Surrogate-model predictions

ML-predicted r2SCAN+rVV10 run on BeTe(110)/IrF₃(101̄4) interface finished: work of separation = 2.27 J/m²
ML-predicted r2SCAN+rVV10 run on LaCd(100)/SrBi₂Ta₂O₉(100) interface (remark: this method failed a lab check: work of separation) finished: work of separation = 3.61 J/m²
ML-predicted r2SCAN+rVV10 run on ZrSiSe(001)/NiAs(101̄0) interface finished: work of separation = 0.51 J/m²
ML-predicted r2SCAN+rVV10 run on P63/mcm Hf5Ge3(10-10) on Amm2 BaTiO3(010) (remark: this method failed a lab check: work of separation) finished: work of separation = 2.5 J/m²